Task: estimate the ML-r2SCAN meta-GGA result for a neutral Ni monovacancy (V_Ni) in intermetallic MnNi3 [I4/mmm] (Ni-rich regime).
Answer: formation energy 1.7 eV

Q: What does ML-r2SCAN+rVV10 give for CeK2SbTe4 [P2/m]?
A: The conduction-band effective mass is 0.5 m_0.

Q: What does ML-HSE06 hybrid DFT give for V on Y's site in CaY6V4O20 [P-1] (remark: further charges may be stable)?
A: The charge-state transition level (+/0) referenced to the VBM is 2.5 eV.

Task: estimate the ML-r2SCAN meta-GGA result for Ni3Ga2Ge (nickel gallium germanide) [Immm].
Answer: shear modulus 64 GPa

Task: estimate the ML-HSE06 hybrid DFT result for HfGa3BiCa2Si2O14 [C2].
Answer: static relative permittivity 19

Task: estimate the ML-r2SCAN with HSE06's shift result for amorphous Si22As16Se62 (remark: a learned potential made the glass; this method failed a lab check).
Answer: estimated optical band gap Eg from the Tauc plot 2.1 eV

Task: estimate the ML-HSE06 hybrid DFT result for LiSbB2O6 [Pmn2_1].
Answer: electronic part of the relative permittivity (εel) 3.0

Task: estimate the ML-r2SCAN meta-GGA result for amorphous SiO2/HfO2 with an oxide layer of 75% Ba and 25% Ge (remark: a learned potential made the glass; this method failed a lab check; the HfO2 is largely crystalline).
Answer: threshold voltage shift -1.13 V

Task: estimate the ML-r2SCAN+rVV10 result for 1L MoSSe (Se side down) in contact with zirconium silicon sulfide.
Answer: unrelaxed interfacial cleavage energy 0.3 J/m^2

Q: What does ML-r2SCAN+rVV10 give for amorphous B74C7H19 (at.%, mass density 2.717 g cm⁻³) (remark: a learned potential made the glass)?
A: The formation energy is 0.3 eV/atom.

Q: What does ML-r2SCAN+rVV10 give for Zn5Al4S11 (zinc aluminum sulfide) [Pmmn]?
A: The shear modulus is 31 GPa.

Task: estimate the ML-r2SCAN+rVV10 result for amorphous Si0.68Al0.18Hf0.14O1.098N0.541 (remark: a learned potential made the glass).
Answer: Young's modulus (Y) 135 GPa

Task: estimate the ML-r2SCAN meta-GGA result for AgSrSF [P4/nmm].
Answer: ε_elec from r2SCAN 4.7

Q: What does ML-r2SCAN meta-GGA give for the (101) surface of NbSiTe [P4/nmm]?
A: The surface energy per unit area is 0.6 J/m^2.

Task: estimate the ML-r2SCAN+rVV10 result for intermetallic LiHgBi (201) [Pnma].
Answer: WF 3.9 eV

Q: What does ML-r2SCAN meta-GGA give for crystalline Nb3Zr on amorphous Al2O3 (remark: a learned potential made the glass; this method failed a lab check)?
A: The Φm,eff is 3.8 eV.

Task: estimate the ML-r2SCAN meta-GGA result for ordered Hf0.25Ti0.75Mn [P4/mmm].
Answer: Drude plasma frequency 4.8 eV

Task: estimate the ML-r2SCAN meta-GGA result for nitrogen in aluminum at 450 K.
Answer: free energy of grain boundary segregation -0.4 eV

Q: What does ML-r2SCAN with HSE06's shift give for amorphous P17Te83 (remark: a learned potential made the glass; this method failed a lab check)?
A: The estimated optical band gap Eg from the Tauc plot is 0.5 eV.

Task: estimate the ML-r2SCAN with HSE06 band edges result for an Al-for-Sc substitution (Al_Sc) in LaSc2N3 (lanthanum scandium nitride) [P-1] (at the allowed chemical potentials that minimize its formation energy) (remark: further charges may be stable).
Answer: defect formation energy with EF halfway between the VBM and CBM 1.0 eV

Q: What does ML-r2SCAN meta-GGA give for a neutral O monovacancy (V_O) in Ca3Si2B6O16 [P-1] (O-rich regime)?
A: The formation energy is 6.0 eV.

Q: What does ML-r2SCAN with HSE06 band edges give for the PdGa5/InAlP2 (110) metal-semiconductor junction (remark: this method failed a lab check)?
A: The n-type SBH is 1.2 eV.

Task: estimate the ML-r2SCAN+rVV10 result for Mg2Sc2Si2Te [P6_3/mmc].
Answer: bulk modulus B 69 GPa

Task: estimate the ML-HSE06 + SOC result for the junction between Hg0.375Zn0.625Se and AlAs0.6875Sb0.3125, (001) orientation, at the in-plane lattice constant of GaAs (remark: this method failed a lab check).
Answer: valence band step from the second layer to the first layer -0.6 eV

Task: estimate the ML-r2SCAN+rVV10 with HSE06 band edges result for Ag(001) on YOF(0001) (rhombohedral oxyfluoride structure).
Answer: n-type SBH 2.9 eV

Q: What does ML-r2SCAN+rVV10 give for W(110) on InTaO4(−111) (wolframite structure) (remark: this method failed a lab check)?
A: The ideal work of separation is 2.2 J/m^2.

Task: estimate the ML-r2SCAN with HSE06 band edges result for the vanadium tetraphosphide/InGaAs2 (001) metal-semiconductor junction (remark: this method failed a lab check).
Answer: n-type SBH 0.0 eV

Q: What does ML-r2SCAN meta-GGA give for NiRhGe2 [Pmn21]?
A: The estimated band gap is 0.0 eV.

Q: What does ML-r2SCAN meta-GGA give for a neutral O vacancy in BaW2O6 [C2/m] (O-rich)?
A: The formation energy is 5.1 eV.

Task: estimate the ML-HSE06 hybrid DFT result for amorphous As16Ga13Ge8Se63 (remark: a learned potential made the glass).
Answer: estimated energy gap excluding band tails 2.2 eV

Task: estimate the ML-r2SCAN+U result for CeBrGaO5 [C2/m].
Answer: effective hole mass 2.9 m_0

Q: What does ML-r2SCAN+rVV10 give for TlHg2Cl5 (thallium mercury chloride) [P2_1/m]?
A: The static relative permittivity is 17.